Estimates for ideal, clean interfaces

According to surrogate r2SCAN+rVV10, LiGa (110) [Fd3̄m] on top of La₂Hf₂O₇ (110) [Fd3̄m] (remark: this method failed a lab check: work of separation) has a work of separation of 0.8 J/m².
According to surrogate r2SCAN+rVV10, La₂BiO₂ (103) [I4/mmm] on top of RbTbS₂ (101̄4) [R3̄m] (remark: this method failed a lab check: work of separation) has a work of separation of 1.1 J/m².
According to surrogate r2SCAN+rVV10, Ni₃Sn₄ (201̄) [C2/m] on top of YSi₂ (112̄0) [P6/mmm] has a work of separation of 2 J/m².
At the surrogate r2SCAN+rVV10 level, KH (100) [Fm3̄m] on top of Bi₂Al₄O₉ (010) [Pbam] shows a work of separation of 0.4 J/m².